1. Zr5Ni4P4 (space group I4/m, no. 87): ML-DFT (r2SCAN) CIE L* 74
2. La2Ni3SnBi (space group C2/m, no. 12): ML-DFT (r2SCAN) D_calc 8.5 g/cm3
3. KLi2BS3 (space group Pnma, no. 62), temp. 300 K: ML-DFT (r2SCAN) median group speed of heat-conducting phonon modes 1.9 km s⁻¹
4. CaRh (space group P63/mmc, no. 194): ML-DFT (r2SCAN) stiffness matrix element C12 65 GPa
5. LaScIn4Cu3Pd (space group P-3m1, no. 164): ML-DFT (r2SCAN) Im ε_inter at ħω = 1.25 eV 27
6. Pt7Zn3 (space group C2/m, no. 12): ML-DFT (r2SCAN) mean imaginary dielectric constant ε₂ due to interband transitions at wavelengths of 800 to 2500 nm 54
7. Ti5NbPtC4 (space group R3, no. 146): ML-DFT (r2SCAN) absorption cross section per unit volume of a small sphere in water from 400 to 700 nm 14 μm²/μm³
8. Cr2ZnBiN (space group P4/mmm, no. 123): ML-DFT (r2SCAN) A^U 0.5
9. Pt9AuMn2 (space group Pm-3n, no. 223): ML-DFT (r2SCAN) Im ε_inter at ħω = 2 eV 23
10. Si2O3(CN2) (space group R32, no. 155): ML-DFT (r2SCAN) Poisson's ratio σ 0.30
11. amorphous Mo56Sc44 oxide: ML-r2SCAN+rVV10 (remark: a learned potential made the glass) ⟨CN_cation⟩ 5.5
12. La3Ni8Sn (space group R3m): ML-DFT (r2SCAN) spin polarization P of the electric current -3 %